{"compound": "La4InSiN2", "space_group": "P-6m2", "method": "ML-r²SCAN", "imaginary dielectric function ε_2 (interband only) at 0.5 eV": 29}
{"compound": "Er7Al", "space_group": "Fm-3m", "method": "ML-r²SCAN", "imaginary dielectric function ε_2 (interband only) at 0.5 eV": 79}
{"compound": "Eu3InP", "space_group": "C2/m", "method": "ML-r2SCAN+rVV10", "imaginary dielectric function ε_2 (interband only) at 0.5 eV": 33}
{"compound": "Ag6Au2Al", "space_group": "C2/m", "method": "ML-r²SCAN", "imaginary dielectric function ε_2 (interband only) at 0.5 eV": 95}
{"compound": "Zr6ZnIn", "space_group": "Pm-3", "method": "ML-r²SCAN", "imaginary dielectric function ε_2 (interband only) at 0.5 eV": 93}
{"compound": "Sc4ZrRu", "space_group": "P4/mmm", "method": "ML-r²SCAN", "imaginary dielectric function ε_2 (interband only) at 0.5 eV": 66}
{"compound": "Cu6PTi2", "space_group": "P3m1", "method": "ML-r²SCAN", "imaginary dielectric function ε_2 (interband only) at 0.5 eV": 65}
{"compound": "Sc5Cd4", "space_group": "P63/mcm", "method": "ML-r²SCAN", "imaginary dielectric function ε_2 (interband only) at 0.5 eV": 72}
{"compound": "Y3ZrAg4", "space_group": "P4/mmm", "method": "ML-r²SCAN", "imaginary dielectric function ε_2 (interband only) at 0.5 eV": 82}
{"compound": "ZrInTe9Ir4", "space_group": "C2/m", "method": "ML-r2SCAN+rVV10", "imaginary dielectric function ε_2 (interband only) at 0.5 eV": 17}
{"compound": "Gd2AgSi3", "space_group": "Imm2", "method": "ML-r2SCAN+rVV10", "imaginary dielectric function ε_2 (interband only) at 0.5 eV": 34}
{"compound": "Ba2Nb5S9", "space_group": "P4/mmm", "method": "ML-r²SCAN", "imaginary dielectric function ε_2 (interband only) at 0.5 eV": 6}
{"compound": "Ba4In2Ag8HgPd3", "space_group": "C2/m", "method": "ML-r²SCAN", "imaginary dielectric function ε_2 (interband only) at 0.5 eV": 69}
{"compound": "NiRh3Pd4", "space_group": "I4/mmm", "method": "ML-r²SCAN", "imaginary dielectric function ε_2 (interband only) at 0.5 eV": 146}
{"compound": "Cs2CaO", "space_group": "R3m", "method": "ML-r²SCAN", "imaginary dielectric function ε_2 (interband only) at 0.5 eV": 11}
{"compound": "Ta2MnCoGe2Zn2", "space_group": "P-4m2", "method": "ML-r²SCAN", "imaginary dielectric function ε_2 (interband only) at 0.5 eV": 36}
{"compound": "MgIr5Cu6", "space_group": "Immm", "method": "ML-r²SCAN", "imaginary dielectric function ε_2 (interband only) at 0.5 eV": 106}
{"compound": "SrScCu19Ag2Sn4", "space_group": "Fdd2", "method": "ML-r²SCAN", "imaginary dielectric function ε_2 (interband only) at 0.5 eV": 131}
{"compound": "La3CuAg2", "space_group": "R3m", "method": "ML-r²SCAN", "imaginary dielectric function ε_2 (interband only) at 0.5 eV": 64}
{"compound": "CeBeH5", "space_group": "Imm2", "method": "ML-r²SCAN", "imaginary dielectric function ε_2 (interband only) at 0.5 eV": 3.4}
{"compound": "HfTaTe4", "space_group": "C2/m", "method": "ML-r2SCAN+rVV10", "imaginary dielectric function ε_2 (interband only) at 0.5 eV": 16}
{"compound": "Nb4InAsC2", "space_group": "P-6m2", "method": "ML-r²SCAN", "imaginary dielectric function ε_2 (interband only) at 0.5 eV": 42}
{"compound": "MgV6FeC4", "space_group": "P63/mmc", "method": "ML-r²SCAN", "imaginary dielectric function ε_2 (interband only) at 0.5 eV": 63}
{"compound": "Zr3Be3Ga2", "space_group": "Cmcm", "method": "ML-r²SCAN", "imaginary dielectric function ε_2 (interband only) at 0.5 eV": 58}
{"compound": "La2AuAs", "space_group": "P21/m", "method": "ML-r²SCAN", "imaginary dielectric function ε_2 (interband only) at 0.5 eV": 39}
{"compound": "La3Li5", "space_group": "R-3m", "method": "ML-r²SCAN", "imaginary dielectric function ε_2 (interband only) at 0.5 eV": 80}
{"compound": "Au8In3Ga2", "space_group": "C2/m", "method": "ML-r²SCAN", "imaginary dielectric function ε_2 (interband only) at 0.5 eV": 135}
{"compound": "La2Pt3Si5", "space_group": "Ibam", "method": "ML-r²SCAN", "imaginary dielectric function ε_2 (interband only) at 0.5 eV": 62}
{"compound": "La5Al11", "space_group": "Imm2", "method": "ML-r²SCAN", "imaginary dielectric function ε_2 (interband only) at 0.5 eV": 54}
{"compound": "Ni4Ge3Si", "space_group": "Pm", "method": "ML-r²SCAN", "imaginary dielectric function ε_2 (interband only) at 0.5 eV": 30}
{"compound": "Ca2Mg3Rh2", "space_group": "C2/m", "method": "ML-r²SCAN", "imaginary dielectric function ε_2 (interband only) at 0.5 eV": 65}
{"compound": "BaSr3In4Pt12", "space_group": "Imm2", "method": "ML-r²SCAN", "imaginary dielectric function ε_2 (interband only) at 0.5 eV": 66}